Estimated by a model fitted to DFT

* tetragonal dimolybdenum boride (211)/orthorhombic LaAsTe(001) interface: surrogate r2SCAN+rVV10 (remark: this method failed a lab check: work of separation) work of separation 2.06 J/m²
* Fm-3m SrS(100) on F-43m NbFeSb(110): surrogate r2SCAN+rVV10 work of separation 0.83 J/m²
* rhombohedral PtCoO₂(01-12)/tetragonal TaMoN(001) interface: surrogate r2SCAN+rVV10 work of separation 1.95 J/m²
* P-31m Ta2N(11-2-1) on Pn-3m Cu2O(110): surrogate r2SCAN+rVV10 (remark: this method failed a lab check: work of separation) work of separation 3.01 J/m²